Calculated results with some random noise added

We ran approximate DFT-HSE06 on the magnesium–fluorine complex (Mg_Zn–Fᵢ) in monoclinic IGZO (InGaZnO₄) (P2/m) (alloy in an ordered configuration) (remark: Mg_Zn–F_i can rearrange into a lower defect; F_i can rearrange into a lower defect) and found that its binding energy (positive if they attract) (Mg_Zn(0) + F_i(+2) → Mg_Zn–F_i(+2)) is 0.36 eV.
When Si on Hf's site next to Ta on Hf's site in monoclinic HfO2 (P21/c) is calculated with approximate DFT-HSE06 (remark: some electrons of Si_Hf–Ta_Hf(-2) may be the host's own; some electrons of Si_Hf–Ta_Hf(-3) may be the host's own), the transition level above valence band (-2/-3) is 5.93 eV.